compound	space group	functional	bandwidth of hyperbolic dispersion [eV]
tetragonal InNi6Ag2SnPd17	P4/nmm	ML-r2SCAN	0.000
tetragonal PdMg	I-4m2	ML-r2SCAN	0.000
Ir3Au2Ga8	Cmmm	ML-r2SCAN	0.000
monoclinic Y5MgMn6FeGe6C	C2/m	ML-r2SCAN	0.000
tetragonal ErV2Ga4	I4/mmm	ML-r2SCAN	0.000
monoclinic SrGaPd	P21/c	ML-r2SCAN	0.000
monoclinic Ba4ThZrMn4	C2/m	ML-r2SCAN	0.000
Mg3Ti2In4Ge4	P-62m	ML-r2SCAN	0.000
tetragonal SmNiP2	I4/mmm	ML-r2SCAN	0.000
CaPt5	P6/mmm	ML-r2SCAN	0.000
orthorhombic Y3Ga2Ni2SbPt	Amm2	ML-r2SCAN	0.000
tetragonal Ni8Sn	I4/mmm	ML-r2SCAN	0.000
orthorhombic ScAg2Pd4Si4	Immm	ML-r2SCAN	0.000
tetragonal ErRhPd6	P4/mmm	ML-r2SCAN	0.000
Ta3Zn5Cu2RhW	P3m1	ML-r2SCAN	0.000
tetragonal Zr10Sc12Fe5Au3	P4/mmm	ML-r2SCAN	0.000
orthorhombic TaOs2Mo	Immm	ML-r2SCAN	0.000
monoclinic Sr2CaLaS4	P2/m	ML-r2SCAN+rVV10	0.000
monoclinic Ba5SeTi5	C2/m	ML-r2SCAN	0.000
tetragonal RhGa3	I4/mmm	ML-r2SCAN	0.000
rhombohedral Dy2Ni2Pb	R-3m	ML-r2SCAN	0.000
monoclinic In7Sn5Bi	Cm	ML-r2SCAN	0.000
tetragonal SrAu9Zn2	I41/amd	ML-r2SCAN	0.000
tetragonal Y2ScGe5Si2	P4/mbm	ML-r2SCAN	0.000